{"formula": "Ge/Zn0.8125Hg0.1875Se (substrate: GaAs(110))", "xc": "ML-HSE06 + SOC", "predicted first layer's gap [eV]": 0.7}
{"formula": "Ga0.25In0.75P/InAs (substrate: AlAs0.625Sb0.375(001))", "xc": "ML-HSE06 + SOC", "predicted first layer's gap [eV]": 1.4}
{"formula": "Al0.25Ga0.75Sb/In0.5Al0.5As on InP(110)", "xc": "ML-HSE06 + SOC", "predicted first layer's gap [eV]": 0.6}
{"formula": "In0.625Al0.1875Ga0.1875As/GaAs on In0.75Ga0.25P(110)", "xc": "ML-HSE06 + SOC", "predicted first layer's gap [eV]": 0.9}